Formula	Space group	Theory	ε2^inter(5 eV)
BaAg4In4	P4_2/nmc	ML-r2SCAN	3.18
Fr3Sr(AlTe3)2	P-3m1	ML-r2SCAN	5.27
La2Os3Ba2B4	Fmmm	ML-r2SCAN	6.84
Ba4Cu3Ag	Pmm2	ML-r2SCAN	2.57
Mn7Ga6C	P-3	ML-r2SCAN	10.6
Mg3Ti13	Amm2	ML-r2SCAN	5.59
Zn2In10Cu3Ir9	Immm	ML-r2SCAN	10.0
YMgSi2	Amm2	ML-r2SCAN	9.6
Cu6GaSn	P-6m2	ML-r2SCAN	7.12
SrNi4Bi	F-43m	ML-r2SCAN	8.44
V2IrMn	P4/mmm	ML-r2SCAN	10.9
MgIn12Sn3	P4/mmm	ML-r2SCAN	1.07